Surrogate-model predictions

ML-estimated r2SCAN+rVV10 run on SiC₂N₄(110) [Pn3̄m]/LiC(101) [Immm] stack finished: work of separation = 0.3 J m-2